Surrogate-model predictions for known or invented materials (not simulated directly).

hexagonal Ba5S(PS4)3 (space group P6_3/m) by ML-r2SCAN => shear elastic modulus 14 GPa
amorphous Al40Hf33Si27 oxynitride with 50% N by ML-r2SCAN+rVV10 (remark: a learned potential made the glass) => mass density (ρ) 5.7 g cm⁻³